Values estimated by a neural network for possibly hypothetical materials.

1. film of RhSc on Al2O3: ML-r²SCAN (remark: a learned potential made the glass) W_sep (unrelaxed) 3.1 J m-2
2. film of crystalline WZrC2 on HfO2: ML-r²SCAN (remark: a learned potential made the glass) W_sep (unrelaxed) 1.9 J m-2